These calculated values have been blurred a little, so none is exact.

Applied to R-3m Ba3As2O8(01-12) on F-43m GaAs(110), approximate r²SCAN+rVV10 with HSE06 band edges gives the valence band discontinuity ΔE$_{v}$ (positive if higher in Ba$_{3}$As$_{2}$O$_{8}$) as about -4.0 eV.
This section concerns P-3m1 MgBe2N2(10-11) on P212121 BaSiO3(001), whose valence band discontinuity ΔE$_{v}$ (positive if higher in MgBe$_{2}$N$_{2}$) in approximate r²SCAN+rVV10 with HSE06 band edges is about 3.10 eV.
For the valence band discontinuity ΔE$_{v}$ (positive if higher in Y$_{2}$O$_{3}$) of Ia-3 Y2O3(110) on R3m GeTe(11-20), approximate r²SCAN+rVV10 with HSE06 band edges yields -3.50 eV.
If you need the valence band discontinuity ΔE$_{v}$ (positive if higher in WS$_{2}$) for a WS$_{2}$(0001)/AgCoO$_{2}$(0001) stack, approximate r²SCAN+rVV10 with HSE06 band edges gives about -0.01 eV.
For the valence band discontinuity ΔE$_{v}$ (positive if higher in GeO$_{2}$) for a tetragonal GeO$_{2}$(100)/Si$_{2}$CN$_{4}$(100) stack, the approximate r²SCAN+rVV10 with HSE06 band edges value is -1.9 eV.
